Estimates, from a fitted model

For each compound: ML-estimated out-of-plane lattice constant [ångströms]; ML-estimated bulk modulus B [GPa]
BeGaSb2Ag (space group P-3m1) 9.62 59
RbCoAsO4 (space group R-3) 15.05 48
Sr0.3Ca0.7FeO2 (space group P4/mmm) 5.99 100
BiSe3 (space group P-421m) 9.32 28
Sn0.83Ir2CN0.17 (space group P63/mmc) 9.33 220
LiLa(MoO4)2 (space group I41/a) 12.48 80
NdCu3P7 (space group R-3c) 10.96 90
SmVS4 (space group I41/amd) 9.16 58